CuAu(101) coating on rock salt-structured strontium oxide (001) by ML-r²SCAN+rVV10 (remark: this method failed a lab check) → work of separation 0.89 J/m²
Pd(111) on Pd2Si(11−21) (Fe2P structure) by ML-r²SCAN+rVV10 (remark: this method failed a lab check) → work of separation 3.64 J/m²